Estimated by a model fitted to DFT

Calculations on the Li_Al-H_i pair in corundum (Al2O3) with ML-estimated HSE06 (remark: shallow levels aren't counted) yield a E_C − ε(+1/0) of 7.19 eV.